Approximate values from a learned model for real and hypothetical materials.

Crystal; Functional; Remark; n-type Schottky barrier height [eV]
tetragonal NbP (101)/rhombohedral LaAlO3 (11-20) Schottky contact; ML-r²SCAN+rVV10 with HSE06 band edges; this method failed a lab check; 1.4
cubic TaIr3 (100)/rhombohedral Ba2NF (10-14) Schottky contact; ML-r²SCAN+rVV10 with HSE06 band edges; this method failed a lab check; 0.2
tetragonal MoSi2 (001)/tetragonal SrTiN2 (001) Schottky contact; ML-r²SCAN+rVV10 with HSE06 band edges; this method failed a lab check; 0.6
I4/mcm Hf2Si(211) on Pna21 ZnSiN2(010); ML-r²SCAN+rVV10 with HSE06 band edges; this method failed a lab check; 2.0
B2 ThTe (100)/L-Mg2NF (001) Schottky contact; ML-r²SCAN+rVV10 with HSE06 band edges; this method failed a lab check; 0.9
tetragonal MoO2 (101)/orthorhombic ScAlN2 (100) [wurtzite (11-20)] Schottky contact; ML-r²SCAN+rVV10 with HSE06 band edges; this method failed a lab check; 2.0
C2/m Ni3Sn4(100) on Ibam SiS2(010); ML-r²SCAN+rVV10 with HSE06 band edges; this method failed a lab check; 1.4
hexagonal Sr (0001)/B1 CdO (100) Schottky contact, fit 2; ML-r²SCAN+rVV10 with HSE06 band edges; this method failed a lab check; -1.1